The (103) surface of Ag2ScGaSe4 (I-4) (from the bulk band edges) was studied in ML-HSE06, where its ionization energy equals 6.61 eV. A (001)-oriented surface of Na₂CaSiO₄ (P2₁/c, no. 14) (from the bulk band edges) was studied in ML-r2SCAN, where its ionization energy equals 4.59 eV. A (301)-oriented surface of mercury indium selenide HgIn₂Se₃ (Pmma, no. 51) (from the bulk band edges) was studied in ML-r²SCAN+rVV10, where its ionization energy equals 5.41 eV. Within ML-HSE06, the (110) surface of CdZrF6 (Cmme) (from the bulk band edges) is found to have an ionization energy of 11.20 eV. A (110)-oriented surface of KBaYWO₆ (F-43m, no. 216) (from the bulk band edges) was studied in ML-HSE06, where its ionization energy equals 6.82 eV. A (110)-oriented surface of cesium manganese hydride Cs₃MnH₅ (I-43m, no. 217) (from the bulk band edges) was studied in ML-HSE06, where its ionization energy equals 3.73 eV. A (102)-oriented surface of strontium zinc telluride SrZnTe₂ (I-42d, no. 122) (from the bulk band edges) was studied in ML-HSE06, where its ionization energy equals 5.07 eV. A (011)-oriented surface of InB₁₃C₂ (Imma, no. 74) (from the bulk band edges) was studied in ML-r2SCAN, where its ionization energy equals 5.24 eV. Within ML-r2SCAN, a (213)-oriented surface of Ba₂SrNb₄I₂O₁₈ (I4cm, no. 108) (from the bulk band edges) is found to have an ionization energy of 6.57 eV. Within ML-HSE06, a (10-12)-oriented surface of InGeAsO₆ (P312, no. 149) (from the bulk band edges) is found to have an ionization energy of 9.38 eV. A (110)-oriented surface of AgZnPO₄ (Pna2₁, no. 33) (from the bulk band edges) was studied in ML-r2SCAN, where its ionization energy equals 6.84 eV. A (100)-oriented surface of cesium cobalt tin oxide Cs₂Co₂SnO₄ (C2, no. 5) (from the bulk band edges) was studied in ML-r2SCAN, where its ionization energy equals 2.33 eV.